Machine-learning estimates for possibly hypothetical materials.

ML-r2SCAN+rVV10 run on Bi4O7(100) [P-1] on a Cu2O(110) [Pn-3m] substrate, coincidence cell 2 (remark: this method failed a lab check) finished: work of separation per unit area = 1.25 J/m²
ML-r2SCAN with hybrid band edges run on amorphous P0.7Hf0.3O2.35 on 4H-SiC (remark: a learned potential made the glass; this method failed a lab check) finished: band offset CBM(P0.7Hf0.3O2.35) − CBM(4H-SiC) = 3.56 eV
ML-r2SCAN+rVV10 run on P63mc ZnO(10-10) on Ibam SiSe2(100) (remark: this method failed a lab check) finished: work of separation per unit area = 0.40 J/m²
ML-DFT (r2SCAN) run on In3CoCu3SnO10 (Ia-3) finished: r2SCAN-calculated ε_inf = 5.62
ML-hybrid DFT (HSE06) run on Mg2Ge (Fm-3m), point defect Al(Mg) (remark: further charges may be stable) finished: charge-state transition level (+/0) referenced to the VBM = 0.50 eV
ML-DFT (r2SCAN) run on SnZnO3 (R-3), (2-1-13) slab, from the bulk band edges finished: ionization potential = 7.72 eV
ML-r2SCAN+rVV10 run on a-Hf0.55La0.45O1.775 (remark: a learned potential made the glass) finished: Young's modulus E = 108 GPa
ML-r2SCAN+rVV10 run on HfS3(001) [P2_1/m] on a CdF2(110) [Fm-3m] substrate, coincidence cell 2 (remark: this method failed a lab check) finished: work of separation per unit area = 0.42 J/m²
ML-DFT (r2SCAN) run on Pd3KTe4 (Fmm2), (001) slab finished: workfunction = 3.31 eV
ML-r2SCAN+rVV10 with HSE06 band edges run on 1L GaSe/ZrSiSe interface (remark: this method failed a lab check) finished: electron Schottky barrier = 1.60 eV
ML-DFT (r2SCAN) run on SrMg3O4 (Cmmm), absolute temperature 300 K finished: phonon thermal conductivity of the isotopically pure crystal = 5.0 W/mK
ML-DFT (r2SCAN) run on Sr3La6Mg7Zn2Rh3 (P3m1) finished: ΔEf = -0.30 eV atom⁻¹
ML-hybrid DFT (HSE06) run on Rb2CN2 (C2/m) finished: predicted energy gap = 4.18 eV
ML-DFT (r2SCAN) run on CaLaGaO4 (Pnma) finished: modulus of rigidity = 47.0 GPa
ML-DFT (r2SCAN) run on Al0.78Zr0.15Cu0.03Si0.04 amorphous alloy (remark: a learned potential made the glass) finished: ρ = 4.06 g/cm^3
ML-r2SCAN+rVV10 run on ZnSe(110) [F-43m] on a Ca3WO6(001) [P2_1/c] substrate (remark: this method failed a lab check) finished: work of separation per unit area = 0.99 J/m²
ML-r2SCAN+U run on AlFeZnO4 (Imma), Zn_Al + Al_Zn antisite pair, charge: 0 finished: total energy change on exchanging the positions of two nearby atoms = 0.38 eV
ML-r2SCAN+U run on CrMgNa2O4 (Pc) finished: electron effective mass = 9.1 m0
ML-DFT (r2SCAN) run on Ba3SrPa2O9 (C2), (201) surface finished: surface formation energy = 0.93 J/m²
ML-hybrid DFT (HSE06) run on Ag2HfNa2Se4 (C2/m) finished: predicted energy gap = 0.93 eV
ML-DFT (r2SCAN) run on LiH3As2O7 (C2/m) finished: electron effective mass = 0.55 m0
ML-r2SCAN+rVV10 run on amorphous Zn68Mg17Sn15 oxide (remark: a learned potential made the glass) finished: formation energy per atom = -1.80 eV atom⁻¹
ML-r2SCAN+rVV10 run on U2Ga2GeTe4I12 (C2/c) finished: hole eff. mass = 5.0 m0
ML-DFT (r2SCAN) run on Zr (P63/mmc), dilute Ga solute finished: solution energy relative to the elemental solute = -0.88 eV
ML-DFT (r2SCAN) run on Au3Pd2Sb (P-3m1) finished: predicted energy gap = 0.00 eV
ML-r2SCAN with HSE06 band edges run on α-Ga2O3(0001) with a NiSb2 overlayer (remark: this method failed a lab check) finished: electron Schottky barrier = 1.79 eV
ML-DFT (r2SCAN) run on Ta2HfN2 (Fddd), (013) slab finished: workfunction = 3.43 eV
ML-r2SCAN+U run on Sm2Gd2Cu2SnO10 (P21/c) (remark: without LO-TO splitting) finished: highest phonon wavenumber at q = 0 (without LO–TO splitting) = 665 cm-1
ML-RPBE run on In2Se3 (R-3m), (0001) slab finished: RPBE Ead(COOH) = 0.85 eV
ML-r2SCAN+rVV10 run on TaZnTe2 in bilayer form (remark: this method failed a lab check) finished: separation energy per unit area = 0.358 J/m²
ML-r2SCAN+rVV10 run on Ru(0001) bonded to Mo2C(101) (remark: this method failed a lab check) finished: interface separation energy = 4.55 J/m²
ML-DFT (r2SCAN) run on Mg4Ag5Al (P4/mmm) finished: modulus of rigidity = 32.1 GPa